Machine-learning estimates, not calculations

crystal; theory; remark; work per unit area to separate the interface into two free surfaces [J m⁻²]
hexagonal AuSn(10-10)/cubic Rb3AuO(100); surrogate r2SCAN+rVV10; this method failed a lab check: work of separation; 0.84
hexagonal Os(0001)/hexagonal WS2(0001); surrogate r2SCAN+rVV10; this method failed a lab check: work of separation; 1.15
Pm-3n Mo3Si(100) on Fm-3m Rb2O(100); surrogate r2SCAN+rVV10; this method failed a lab check: work of separation; 0.73
Pm-3m NbIr3(100) on I4/mmm TiAl3(101); surrogate r2SCAN+rVV10; -; 5.14
cubic SrSe(100)/orthorhombic RuAs2(101); surrogate r2SCAN+rVV10; -; 0.78
tetragonal NbP(001)/orthorhombic NaMgF3(101); surrogate r2SCAN+rVV10; this method failed a lab check: work of separation; 0.89
tetragonal PaAs2(001)/cubic Ir(110); surrogate r2SCAN+rVV10; -; 3.77
hexagonal Ho(0001)/cubic ZrIr3(111); surrogate r2SCAN+rVV10; -; 4.08
Pm-3n V3Sb(100) on Pnma Co2Si(001); surrogate r2SCAN+rVV10; -; 4.32
tetragonal MoSi2(001)/orthorhombic TiSi(001); surrogate r2SCAN+rVV10; -; 2.94
hexagonal Co(10-10)/orthorhombic YSi(010); surrogate r2SCAN+rVV10; -; 3.34
hexagonal WC(10-11)/cubic YRh2(100); surrogate r2SCAN+rVV10; -; 3.86
cubic TmTl(111)/cubic Au(111); surrogate r2SCAN+rVV10; -; 2.65
hexagonal HfB2(10-11)/tetragonal WSi2(001); surrogate r2SCAN+rVV10; -; 3.45
tetragonal La2BiO2(103)/tetragonal TiH2(101); surrogate r2SCAN+rVV10; -; 1.17
cubic CoSi2(111)/cubic SrTiO3(100); surrogate r2SCAN+rVV10; this method failed a lab check: work of separation; 1.07
hexagonal Ti(0001)/cubic CsF(100); surrogate r2SCAN+rVV10; this method failed a lab check: work of separation; 0.7
cubic PtSn2(111)/cubic Fe3Si(110); surrogate r2SCAN+rVV10; -; 2.06
cubic PrCd(100)/tetragonal BaCu2O2(001); surrogate r2SCAN+rVV10; this method failed a lab check: work of separation; 2.7
P4/mmm NbIr(110) on F-43m TiCoSb(110); surrogate r2SCAN+rVV10; this method failed a lab check: work of separation; 4.06
orthorhombic CaPtO3(011)/cubic CdSe(100); surrogate r2SCAN+rVV10; -; 1.18
trigonal Ta2N(0001)/cubic Ir(100); surrogate r2SCAN+rVV10; -; 7.56
cubic YNi2(100)/cubic Nb3Au(100); surrogate r2SCAN+rVV10; -; 4.24
orthorhombic Mo2C(010)/trigonal AlPO4(10-10); surrogate r2SCAN+rVV10; this method failed a lab check: work of separation; 1.5